Machine-learning estimates:

ML-HSE06 run on LaY(BO3)2 [R-3] finished: estimated band gap = 6.7 eV
ML-HSE06 run on Rb3Tl2I5 [C2/m, #12] finished: estimated band gap = 3.9 eV
ML-HSE06 run on AgC3O2N4H3 [P-1, #2] finished: estimated band gap = 4.3 eV
ML-HSE06 run on InSrSnO6 [P-4m2, #115] finished: estimated band gap = 0.2 eV
ML-HSE06 run on Nd4Sn2Sb2Pd3S14 [P-1, #2] (remark: 4f levels left out) finished: estimated band gap = 1.6 eV
ML-HSE06 with spin-orbit coupling run on K3YAc2Te6 [C2/m, #12] finished: estimated band gap = 2.1 eV
ML-HSE06 run on BaZn2Ge2O7 [Imm2, #44] finished: estimated band gap = 4.4 eV
ML-HSE06 run on Mg3AsN [Cmcm, #63] finished: estimated band gap = 1.7 eV